# A fitted model's guesses for real and hypothetical materials (not simulated directly)

ML-r²SCAN+rVV10 run on Fm-3m Fe3Si(110) on P-6m2 LiPd(10-11) finished: CPD = 1.1 eV
ML-r²SCAN+rVV10 with HSE06 band edges run on I4/mmm In(101)/I-4 InPS4(100) (remark: this method failed a lab check) finished: Φ_Bp = 2.0 eV
ML-r²SCAN+rVV10 run on FrTl2InCl6 in R-3 finished: effective mass of holes in the c direction = 5 mₑ
ML-r2SCAN run on DySnTe3Pd5 in P-6 finished: imaginary part of the dielectric constant due to interband transitions at 2 eV = 17
ML-r2SCAN run on Sr3Rh9Sn3B2 in P-6 finished: resistivity × MFP, worst axis = 42 ×10⁻¹⁶ Ω m²
ML-r²SCAN+rVV10 run on Ra3SnO in Imma finished: DOS(E_F) = 0.020 per eV per atom
ML-r²SCAN+rVV10 run on R-3m Bi(01-12) deposited on I41/amd ScVO4(101) finished: interface dipole barrier = 0.0 eV
ML-r2SCAN run on YPO4 in P3121 finished: m_e* in the ab plane = 1.7 mₑ